Rough figures, taken from calculations and perturbed at random.

For silicon substituting for aluminum paired with nitrogen substituting for oxygen in alpha-Al₂O₃ (R3̄c, No. 167), the transition level ε(2+/3+) measured down from the CBM at the approximate DFT-HSE06 level of theory is about 6.9 eV.
The approximate r2SCAN+rVV10 with HSE06 band edges conduction-band edge of Mg₃NF₃ above that of SnO for cubic Mg₃NF₃(100) on a tetragonal SnO(001) substrate is about 3.41 eV.
The approximate HSE06 with spin–orbit coupling value of the energy of segregation from the bulk for the S-for-Ge substitution at plane 5, site 6 (1 Ge + 3 Si coordination) in wide sample 3 of the a-Ti₀.₅₀(Si,Ge)0.50-on-Si₀.₅Ge₀.₅ contact is -0.78 eV.
With exchange and correlation described by approximate DFT-r2SCAN, the ideal work of separation with unrelaxed surfaces for the amorphous HfSiO₄/largely disordered Sr₃Al interface, with 2 interfacial O atoms per nm² (remark: a learned potential made the glass) is 2.00 J m-2.
For hydrogen in an interstitial position paired with a magnesium monovacancy in MgO, the E_b (energy released on pairing) for (V_{Mg}–Hᵢ)⁰ from V_{Mg}⁻ + Hᵢ⁺ expected from approximate DFT-HSE06 is 2.61 eV.
The E_b (energy released on pairing) for (Y_{Ge}–V_{O})⁺ from Y_{Ge}⁻ + V_{O}²⁺ obtained with approximate PBE0 for Y on Ge's site next to a vacancy of O in alpha-quartz GeO2 (P3121) (remark: Y_Ge can rearrange into a lower defect) is about 2.7 eV.
For an oxygen self-interstitial paired with niobium substituting for zirconium in monoclinic ZrO₂, the E_b (energy released on pairing) for (Nb_{Zr}–Oᵢ)⁻ from Nb_{Zr}⁺ + Oᵢ²⁻ expected from approximate PBE0 is 0.01 eV.
For reference, the approximate HSE06 with spin–orbit coupling energy of segregation from the bulk for substitutional B on Si site 5 (3 Ti and 2 Si neighbours) in plane 1 of the a-Ti₀.₅₀Si₀.₅₀/Si contact (wide sample 4) is about 0.18 eV.
